According to ML-HSE06 with spin–orbit coupling, an indium arsenide/Hg₀.₀₆₂₅Zn₀.₈₁₂₅Mg₀.₁₂₅Te heterostructure on a (110) GaSb substrate (remark: this method failed a lab check) has a hole barrier from the first layer into the second of 0.12 eV. According to ML-HSE06 with spin–orbit coupling, In0.1875Ga0.8125Sb/In0.125Ga0.875Sb on CdSe(001) (remark: this method failed a lab check) has a hole barrier from the first layer into the second of 0.02 eV. According to ML-HSE06 with spin–orbit coupling, a silicon/Si₀.₆₈₇₅Ge₀.₂₈₁₂₅Sn₀.₀₃₁₂₅ heterostructure on a (001) Si₀.₉₀₆₂₅Ge₀.₀₉₃₇₅ substrate (remark: this method failed a lab check) has a hole barrier from the first layer into the second of -0.37 eV. At the ML-HSE06 with spin–orbit coupling level, an InAs₀.₇₅P₀.₂₅/In₀.₈₁₂₅Ga₀.₁₈₇₅P₀.₅Sb₀.₅ heterostructure on a (001) InAs substrate (remark: this method failed a lab check) shows a hole barrier from the first layer into the second of -0.31 eV. At the ML-HSE06 with spin–orbit coupling level, AlAs0.875P0.125/In0.75Al0.25As on In0.375Al0.625As(001) (remark: this method failed a lab check) shows a hole barrier from the first layer into the second of -0.44 eV. According to ML-HSE06 with spin–orbit coupling, a magnesium telluride/Hg₀.₆₂₅Cd₀.₃₇₅Te heterostructure on a (001) Hg₀.₀₆₂₅Zn₀.₉₃₇₅Te substrate (remark: this method failed a lab check) has a hole barrier from the first layer into the second of -1.07 eV. According to ML-HSE06 with spin–orbit coupling, a GaAs₀.₄₃₇₅P₀.₅₆₂₅/Zn₀.₆₈₇₅Cd₀.₃₁₂₅Se₀.₅₆₂₅Te₀.₄₃₇₅ heterostructure on a (001) GaAs substrate (remark: this method failed a lab check) has a hole barrier from the first layer into the second of -0.04 eV. At the ML-HSE06 with spin–orbit coupling level, a MgS₀.₉₃₇₅Te₀.₀₆₂₅/In₀.₈₇₅Al₀.₁₂₅P heterostructure on a (001) ZnSe₀.₃₁₂₅Te₀.₆₈₇₅ substrate (remark: this method failed a lab check) shows a hole barrier from the first layer into the second of -1.14 eV. At the ML-HSE06 with spin–orbit coupling level, a germanium/GaAs₀.₅Sb₀.₅ heterostructure on a (110) Ge substrate (remark: this method failed a lab check) shows a hole barrier from the first layer into the second of -0.05 eV. According to ML-HSE06 with spin–orbit coupling, a zinc oxide/In₀.₁₂₅Al₀.₈₇₅N heterostructure on a (0001) GaN substrate (remark: this method failed a lab check) has a hole barrier from the first layer into the second of 0.52 eV. According to ML-HSE06 with spin–orbit coupling, an indium phosphide/In₀.₉₃₇₅Ga₀.₀₆₂₅As heterostructure on a (001) ZnSe substrate (remark: this method failed a lab check) has a hole barrier from the first layer into the second of -0.63 eV. According to ML-HSE06 with spin–orbit coupling, a CdSe₀.₁₈₇₅Te₀.₈₁₂₅/gallium antimonide heterostructure on a (110) Al₀.₁₈₇₅Ga₀.₈₁₂₅Sb substrate (remark: this method failed a lab check) has a hole barrier from the first layer into the second of -0.62 eV.